Estimates for ideal, clean interfaces

crystal, theory, remark, interfacial work of separation [J m-2]
film of orthorhombic Cr₃C₂(001) on rhombohedral MgPdF₆(011̄2), ML-estimated r²SCAN+rVV10, this method failed a lab check: work of separation, 4.42
film of cubic Th(110) on cubic Mo₃Si(110), ML-estimated r²SCAN+rVV10, -, 3.72
film of monoclinic LaTaO₄(001) on cubic TlCl(110), ML-estimated r²SCAN+rVV10, -, 0.94
film of cubic Sr₃SnO(100) on hexagonal Ti(0001), ML-estimated r²SCAN+rVV10, -, 2.02